Estimates from a network trained on simulations for known or invented materials:

YbNiSn [P-62m, no. 189] was studied in ML-r²SCAN, where its plasma frequency ωp equals 2.8 eV.
Within ML-r²SCAN, Pd9InTa2 [P4/mmm] is found to have a plasma frequency ωp of 2.6 eV.
Within ML-r²SCAN, InRh6Pt5 [Immm] is found to have a plasma frequency ωp of 4.3 eV.
Within ML-r²SCAN, SrTa4V2 [Cmmm, no. 65] is found to have a plasma frequency ωp of 3.5 eV.